Output of a DFT surrogate (not simulated directly)

A dilute Fe solute in Sc (P63/mmc) was studied in ML-r2SCAN, where its heat of solution with respect to the pure elemental solute equals 0.77 eV.
A dilute Sn solute on C's site in C (P63/mmc) was studied in ML-r2SCAN+rVV10, where its heat of solution with respect to the pure elemental solute equals 5.26 eV.
Ag in dilute solid solution in body-centered cubic Al was studied in ML-r2SCAN, where its heat of solution with respect to the pure elemental solute equals 0.23 eV.
Within ML-r2SCAN, Si in dilute solid solution in tetragonal V (I4/mmm, #139) is found to have a heat of solution with respect to the pure elemental solute of -1.57 eV.
Within ML-r2SCAN, Al in dilute solid solution in hexagonal Ta (P63/mmc, #194) is found to have a heat of solution with respect to the pure elemental solute of -0.62 eV.
Within ML-r2SCAN, Cu in dilute solid solution in hexagonal Ag (P63/mmc, #194) is found to have a heat of solution with respect to the pure elemental solute of 0.44 eV.
Within ML-r2SCAN+rVV10, Si in dilute solid solution in orthorhombic P (Cmce, #64) is found to have a heat of solution with respect to the pure elemental solute of 0.72 eV.
Within ML-r2SCAN, Sb in dilute solid solution in cubic Rh (Fm-3m, #225) is found to have a heat of solution with respect to the pure elemental solute of -0.50 eV.
Within ML-r2SCAN, Mo in dilute solid solution in tetragonal Zn (I4/mmm, #139) is found to have a heat of solution with respect to the pure elemental solute of 1.21 eV.
A dilute Ru solute in Ge (Im-3m) was studied in ML-r2SCAN, where its heat of solution with respect to the pure elemental solute equals 0.33 eV.
Within ML-r2SCAN, Au in dilute solid solution in tetragonal Mg (I4/mmm, #139) is found to have a heat of solution with respect to the pure elemental solute of -0.97 eV.
Co in dilute solid solution in rhombohedral Sb (R-3m, #166) was studied in ML-r2SCAN+rVV10, where its heat of solution with respect to the pure elemental solute equals 1.56 eV.
Within ML-r2SCAN, Hf in dilute solid solution in cubic Y (Im-3m, #229) is found to have a heat of solution with respect to the pure elemental solute of 0.72 eV.